Formula & Symmetry & Method & AU \\
\hline
Ca3Ga2Sb4 & C2/c, no. 15 & ML-r²SCAN+rVV10 & 0.86 \\
CaMoRu & Imma, no. 74 & ML-r2SCAN meta-GGA & 0.49 \\
Dy4LiO3 & Cmmm & ML-r2SCAN meta-GGA & 0.51 \\
LaMg3Ag2 & P6/mmm, no. 191 & ML-r2SCAN meta-GGA & 0.139 \\